Estimates from a network trained on simulations for materials that may not exist (not first-principles results).

We ran ML-r2SCAN on Na2MgSiS4(111) (P-1, #2) and found that its ionisation energy is 5.20 eV.
We ran ML-r2SCAN on HgGa2SnP4(102) (I-42m, #121) and found that its ionisation energy is 5.41 eV.
We ran ML-r2SCAN+rVV10 on RbBa2AcO5(104) (P2_1/c, #14) and found that its ionisation energy is 3.10 eV.
We ran ML-r2SCAN on GaPSe2H2(20-1) (C2, #5) and found that its ionisation energy is 5.88 eV.
When Tl2Ca3I8(010) (C2/m, #12) is calculated with ML-r2SCAN+rVV10, the ionisation energy is 6.45 eV.
When MgGaON(110) (Pca2_1, #29) is calculated with ML-r2SCAN, the ionisation energy is 5.17 eV.
When ordered Ge0.25Sn0.75O2(010) (Cc, #9) is calculated with ML-r2SCAN, the ionisation energy is 7.67 eV.
When AlO(10-17) (R-3m, #166) is calculated with ML-r2SCAN+rVV10, the ionisation energy is 4.98 eV.
When Li4MgAs2(11-20) (R-3m, #166) is calculated with ML-r2SCAN+rVV10, the ionisation energy is 3.97 eV.
When the (100) surface of Si16BC14N (P-42m) is calculated with ML-r2SCAN, the ionisation energy is 5.25 eV.
When Si3As(201) (C2/m, #12) is calculated with ML-r2SCAN, the ionisation energy is 5.16 eV.
We ran ML-r2SCAN+rVV10 on BeAuGaSe3(010) (Cm, #8) and found that its ionisation energy is 5.60 eV.
We ran ML-r2SCAN+rVV10 on ordered ZrSe0.5S2.5(112) (Pm, #6) and found that its ionisation energy is 5.78 eV.
We ran ML-r2SCAN+rVV10 on NbTe2I2(001) (C2/m, #12) and found that its ionisation energy is 5.08 eV.
We ran ML-r2SCAN+rVV10 on Na3VO4(10-10) (P6_3, #173) and found that its ionisation energy is 5.11 eV.
We ran ML-r2SCAN on Si2BAsO8(210) (P-4, #81) and found that its ionisation energy is 7.89 eV.